## H14 N6 P20 Pd1 S4 (#2)
ML-r2SCAN+rVV10 shifted to the HSE06 gap results
refractive index at long wavelengths: 2.3

## Bi3 La12 Nb1 O28 (#12), at 300 K
ML-r2SCAN results
isochoric heat capacity: 2.2 MJ/(m³ K)

## Ir13 Zn3 (#38)
ML-r2SCAN results
lead of parallel spins over the best other order: 1 meV per magnetic atom

## CuMnScSe3 (P21/m)
ML-r2SCANh results
volume: 21 Å³/atom